Rough figures, taken from calculations and perturbed at random

Within approximate hybrid DFT (HSE06), substitutional In on the Hf site complexed with substitutional Nb on the Hf site in monoclinic hafnium(IV) oxide (P2$_{1}$/c) is found to have a (+1/0) charge transition level below the CBM of 5.5 eV. Within approximate DFT (r2SCAN), F migration by the interstitial mechanism in SiC (F-43m) (3C, charge -1) (remark: At the lowest form or the saddle a carrier is only weakly bound, and spreads over much of the supercell; At the highest saddle the closed shell isn't the lowest electronic state) is found to have an energy barrier for three-dimensional migration of 2.71 eV. Within approximate hybrid DFT (HSE06), substitutional Mg on the Si site complexed with substitutional Sn on the Si site in low quartz (silicon(IV) oxide) (remark: the host may rearrange around Mg_Si–Sn_Si(+2); the host may rearrange around Mg_Si(+1); a lower state of Mg_Si(+1) may be missing) is found to have a complex binding energy for ($\mathrm{Mg_{Si}}$–$\mathrm{Sn_{Si}}$)$^{+2}$ from $\mathrm{Mg_{Si}}^{+1}$ + $\mathrm{Sn_{Si}}^{0}$ + h⁺ (positive means attraction) of 0.54 eV. Substitutional Hf on the Al site complexed with an Al monovacancy in α-aluminum(III) oxide was studied in approximate hybrid DFT (HSE06), where its (−1/−2) charge transition level above the VBM equals 1.14 eV.